A fitted model's guesses for possibly hypothetical materials (not simulated directly)

Y10Si17 (space group Imm2)
functional: ML-r2SCAN meta-GGA
orientation-averaged linear expansion coefficient α(300 K): 11.3 ×10⁻⁶ K⁻¹

tetragonal OZrBi (space group P4/nmm, #129)
functional: ML-r²SCAN+rVV10, quasi-harmonic to first order
r²SCAN orientation-averaged coefficient of linear thermal expansion at room temperature: 12.3 ×10⁻⁶ K⁻¹

trigonal VWP<sub>2</sub> (space group P-3m1, #164)
functional: ML-r²SCAN, quasi-harmonic to first order
r²SCAN orientation-averaged coefficient of linear thermal expansion at room temperature: 6.6 ×10⁻⁶ K⁻¹

tetragonal ZrCoNiSi<sub>2</sub> (space group P4/mmm, #123)
functional: ML-r²SCAN, quasi-harmonic to first order
r²SCAN orientation-averaged coefficient of linear thermal expansion at room temperature: 8.3 ×10⁻⁶ K⁻¹

rhombohedral YRbN<sub>2</sub> (space group R3m, #160)
functional: ML-r²SCAN, quasi-harmonic to first order
r²SCAN orientation-averaged coefficient of linear thermal expansion at room temperature: 16.2 ×10⁻⁶ K⁻¹

orthorhombic CeIrSb (space group Pnma, #62)
functional: ML-r2SCAN meta-GGA
orientation-averaged linear expansion coefficient α(300 K): 10.9 ×10⁻⁶ K⁻¹

cubic Sc<sub>6</sub>Ru<sub>7</sub>Al<sub>16</sub> (space group Fm-3m, #225)
functional: ML-r2SCAN meta-GGA
orientation-averaged linear expansion coefficient α(300 K): 8.6 ×10⁻⁶ K⁻¹

cubic HfIn<sub>3</sub>Sn<sub>3</sub>MoAu<sub>6</sub> (space group P-43m, #215)
functional: ML-r2SCAN meta-GGA
orientation-averaged linear expansion coefficient α(300 K): 12.3 ×10⁻⁶ K⁻¹

rhombohedral Al<sub>6</sub>CrO<sub>12</sub> (space group R-3, #148)
functional: ML-r²SCAN+rVV10
orientation-averaged linear expansion coefficient α(300 K): 8.2 ×10⁻⁶ K⁻¹

monoclinic Sr<sub>3</sub>VP<sub>2</sub>O<sub>6</sub> (space group Pm, #6)
functional: ML-r²SCAN, quasi-harmonic to first order
r²SCAN orientation-averaged coefficient of linear thermal expansion at room temperature: 10.6 ×10⁻⁶ K⁻¹

Tl7Bi5 (space group Cm)
functional: ML-r²SCAN+rVV10, quasi-harmonic to first order
r²SCAN orientation-averaged coefficient of linear thermal expansion at room temperature: 21.6 ×10⁻⁶ K⁻¹

cubic Hf<sub>2</sub>Ni<sub>21</sub>Si<sub>6</sub> (space group Fm-3m, #225)
functional: ML-r²SCAN, quasi-harmonic to first order
r²SCAN orientation-averaged coefficient of linear thermal expansion at room temperature: 10.4 ×10⁻⁶ K⁻¹

hexagonal HfBe<sub>3</sub>B<sub>8</sub> (space group P6/mmm, #191)
functional: ML-r²SCAN, quasi-harmonic to first order
r²SCAN orientation-averaged coefficient of linear thermal expansion at room temperature: 7.7 ×10⁻⁶ K⁻¹

monoclinic Al<sub>3</sub>Sb<sub>2</sub>AsO<sub>12</sub> (space group C2, #5)
functional: ML-r²SCAN, quasi-harmonic to first order
r²SCAN orientation-averaged coefficient of linear thermal expansion at room temperature: 4.4 ×10⁻⁶ K⁻¹

hexagonal Zr<sub>2</sub>Ge (space group P-62m, #189)
functional: ML-r²SCAN, quasi-harmonic to first order
r²SCAN orientation-averaged coefficient of linear thermal expansion at room temperature: 7.8 ×10⁻⁶ K⁻¹

In2SbTe2 (space group P-3m1)
functional: ML-r²SCAN+rVV10, quasi-harmonic to first order
r²SCAN orientation-averaged coefficient of linear thermal expansion at room temperature: 9.9 ×10⁻⁶ K⁻¹

rhombohedral Zn<sub>2</sub>Ge<sub>3</sub>Te<sub>4</sub>N<sub>2</sub>O<sub>4</sub> (space group R-3m, #166)
functional: ML-r²SCAN, quasi-harmonic to first order
r²SCAN orientation-averaged coefficient of linear thermal expansion at room temperature: 12.0 ×10⁻⁶ K⁻¹

tetragonal MnZnN<sub>2</sub> (space group P4/mmm, #123)
functional: ML-r²SCAN, quasi-harmonic to first order
r²SCAN orientation-averaged coefficient of linear thermal expansion at room temperature: 10.5 ×10⁻⁶ K⁻¹

hexagonal Sc<sub>6</sub>SnP (space group P-6m2, #187)
functional: ML-r²SCAN, quasi-harmonic to first order
r²SCAN orientation-averaged coefficient of linear thermal expansion at room temperature: 11.6 ×10⁻⁶ K⁻¹

cubic Ni<sub>2</sub>CoS<sub>4</sub> (space group Fd-3m, #227)
functional: ML-r²SCAN, quasi-harmonic to first order
r²SCAN orientation-averaged coefficient of linear thermal expansion at room temperature: 8.8 ×10⁻⁶ K⁻¹

tetragonal La<sub>5</sub>GeS<sub>4</sub> (space group I4/m, #87)
functional: ML-r²SCAN, quasi-harmonic to first order
r²SCAN orientation-averaged coefficient of linear thermal expansion at room temperature: 10.6 ×10⁻⁶ K⁻¹

trigonal Mn<sub>5</sub>Cd<sub>3</sub>O<sub>8</sub> (space group P3, #143)
functional: ML-r²SCAN, quasi-harmonic to first order
r²SCAN orientation-averaged coefficient of linear thermal expansion at room temperature: 6.0 ×10⁻⁶ K⁻¹

NbZnGa2 (space group Cmmm)
functional: ML-r²SCAN, quasi-harmonic to first order
r²SCAN orientation-averaged coefficient of linear thermal expansion at room temperature: 11.6 ×10⁻⁶ K⁻¹

triclinic Sc<sub>2</sub>C<sub>2</sub>O<sub>7</sub> (space group P1, #1)
functional: ML-r2SCAN meta-GGA
orientation-averaged linear expansion coefficient α(300 K): 6.7 ×10⁻⁶ K⁻¹